Neural-network predictions for known or invented materials (not first-principles results)

Within ML-r2SCAN + SOC, Sc2(SeO4)3 (R-3c) is found to have a valence spin splitting coefficient α of 0.0000 eV Å.
Mg2V2O7 (P-1) was studied in ML-r2SCAN + SOC, where its valence spin splitting coefficient α equals 0.0000 eV Å.
KNaP3 (Fmmm) was studied in ML-r2SCAN + SOC, where its valence spin splitting coefficient α equals 0.0000 eV Å.
Mn2Pt(OH)8 (P21/c) was studied in ML-r2SCAN + SOC, where its valence spin splitting coefficient α equals 0.0000 eV Å.
C17H16O4In (P-1) was studied in ML-r2SCAN + SOC, where its valence spin splitting coefficient α equals 0.0000 eV Å.
Ag3SF (Pm-3m) was studied in ML-r2SCAN + SOC, where its valence spin splitting coefficient α equals 0.0000 eV Å.
Within ML-r2SCAN + SOC, I2GeBr6 (Fm-3m) is found to have a valence spin splitting coefficient α of 0.0000 eV Å.
NaGaOS (Cmc21) was studied in ML-r2SCAN + SOC, where its valence spin splitting coefficient α equals 0.0884 eV Å.
Within ML-r2SCAN + SOC, hexagonal perovskite Ba5Ta4O15 is found to have a valence spin splitting coefficient α of 0.0000 eV Å.
Sr3Ga2(TeO3)6 (R-3c) was studied in ML-r2SCAN + SOC, where its valence spin splitting coefficient α equals 0.0000 eV Å.
Ba2LaTi3WO10 (P-1) was studied in ML-r2SCAN + SOC, where its valence spin splitting coefficient α equals 0.0000 eV Å.
Within ML-r2SCAN + SOC, ZrC6N4H8F6 (Cmmm) is found to have a valence spin splitting coefficient α of 0.0000 eV Å.